Surrogate-model predictions

With surrogate r²SCAN+rVV10, we obtain for monoclinic zirconium tritelluride (001) with a tetragonal chromium dioxide (101) overlayer an interfacial work of separation of 0.59 J m⁻².
Calculations on Im-3m Ta(110) on Pnma BaCO3(001) with surrogate r²SCAN+rVV10 (remark: this method failed a lab check: work of separation) yield an interfacial work of separation of 0.57 J m⁻².
Calculations on orthorhombic bismuth sulfide (100) with an orthorhombic indium monosulfide (100) overlayer with surrogate r²SCAN+rVV10 yield an interfacial work of separation of 0.32 J m⁻².
Calculations on orthorhombic Pt₃Ge₂ (001) with a hexagonal technetium (0001) overlayer with surrogate r²SCAN+rVV10 yield an interfacial work of separation of 3.16 J m⁻².
Calculations on cubic SrTl (110) with an orthorhombic YGe₃ (010) overlayer with surrogate r²SCAN+rVV10 yield an interfacial work of separation of 1.68 J m⁻².
With surrogate r²SCAN+rVV10, we obtain for rhombohedral nickel(II) sulfide (11-20) with an orthorhombic Ti₃B₄ (001) overlayer an interfacial work of separation of 2.99 J m⁻².
Calculations on CsCl-type LiTl (100) with an orthorhombic V₂B₃ (010) overlayer with surrogate r²SCAN+rVV10 yield an interfacial work of separation of 2.34 J m⁻².
With surrogate r²SCAN+rVV10, we obtain for tetragonal TiGa₃ (112) with an orthorhombic Pt₂Ge₃ (001) overlayer an interfacial work of separation of 2.26 J m⁻².
With surrogate r²SCAN+rVV10, we obtain for C15 ScNi₂ (111) with a hexagonal LaGa₂ (0001) overlayer an interfacial work of separation of 3.4 J m⁻².
Calculations on I4/mcm W5Si3(110) on Imm2 Cu2SnTe3(010) with surrogate r²SCAN+rVV10 yield an interfacial work of separation of 2.16 J m⁻².
With surrogate r²SCAN+rVV10, we obtain for P4/mmm MnIr(112) on Fm-3m Rh(110) an interfacial work of separation of 5.68 J m⁻².
With surrogate r²SCAN+rVV10, we obtain for Fm-3m Ir(111) on R-3c Zr3O(10-11) an interfacial work of separation of 4.78 J m⁻².